Output of a DFT surrogate for real and hypothetical materials

With ML-r²SCAN+rVV10, we obtain for glassy ZnSiTe (atomic ratio Zn:Si:Te = 54:9:37) (remark: a learned potential made the glass) a formation energy of -0.27 eV per atom.
With ML-r²SCAN+rVV10, we obtain for glassy Ga–O–N (44.8 at.% Ga, 31.5 at.% O and 23.8 at.% N) (remark: a learned potential made the glass) a formation energy of -1.33 eV per atom.
Calculations on glassy Sn–In–Ga–O (23.6 at.% Sn, 7.8 at.% In, 3.9 at.% Ga and 64.7 at.% O) with ML-r²SCAN+rVV10 (remark: a learned potential made the glass) yield a formation energy of -1.78 eV per atom.
Calculations on glassy W–Sn–In–O (11.9 at.% W, 11.3 at.% Sn, 7.3 at.% In and 69.4 at.% O) with ML-r²SCAN+rVV10 (remark: a learned potential made the glass) yield a formation energy of -1.98 eV per atom.
With ML-r²SCAN+rVV10, we obtain for glassy Si–B–Mg–O–N (34.1 at.% Si, 1.5 at.% B, 1.5 at.% Mg, 44.6 at.% O and 18.2 at.% N) (remark: a learned potential made the glass) a formation energy of -2.30 eV per atom.
Calculations on glassy Al–Si–O–N (24.4 at.% Al, 17 at.% Si, 34.6 at.% O and 24 at.% N) with ML-r²SCAN+rVV10 (remark: a learned potential made the glass) yield a formation energy of -2.27 eV per atom.
With ML-r²SCAN+rVV10, we obtain for glassy As₄S (remark: a learned potential made the glass) a formation energy of 0.06 eV per atom.
With ML-r²SCAN+rVV10, we obtain for glassy GeTeSe (atomic ratio Ge:Te:Se = 24:59:17) (remark: a learned potential made the glass) a formation energy of 0.01 eV per atom.
Calculations on amorphous P16Zr4Te80 with ML-r²SCAN+rVV10 (remark: a learned potential made the glass) yield a formation energy of 0.09 eV per atom.
With ML-r²SCAN+rVV10, we obtain for glassy Sn–Ga–Ge–O (23.4 at.% Sn, 6.9 at.% Ga, 4.1 at.% Ge and 65.5 at.% O) (remark: a learned potential made the glass) a formation energy of -1.77 eV per atom.
Calculations on glassy GeTeS (atomic ratio Ge:Te:S = 5:53:42) with ML-r²SCAN+rVV10 (remark: a learned potential made the glass) yield a formation energy of 0.09 eV per atom.
Calculations on glassy WSiBN (atomic ratio W:Si:B:N = 35:45:15:5, 2.071 g/cc) with ML-r²SCAN+rVV10 (remark: a learned potential made the glass) yield a formation energy of 0.22 eV per atom.
With ML-r²SCAN+rVV10, we obtain for glassy Ga–Si–B–O–N (16.8 at.% Ga, 15.2 at.% Si, 8 at.% B, 45 at.% O and 15 at.% N) (remark: a learned potential made the glass) a formation energy of -2.02 eV per atom.
Calculations on glassy Al–W–Nb–O (27 at.% Al, 5.3 at.% W, 3.2 at.% Nb and 64.5 at.% O) with ML-r²SCAN+rVV10 (remark: a learned potential made the glass) yield a formation energy of -2.96 eV per atom.
With ML-r²SCAN+rVV10, we obtain for glassy Ge–Hf–O (21.3 at.% Ge, 12 at.% Hf and 66.7 at.% O) (remark: a learned potential made the glass) a formation energy of -2.41 eV per atom.
Calculations on glassy GaTe (atomic ratio Ga:Te = 41:59) with ML-r²SCAN+rVV10 (remark: a learned potential made the glass) yield a formation energy of -0.27 eV per atom.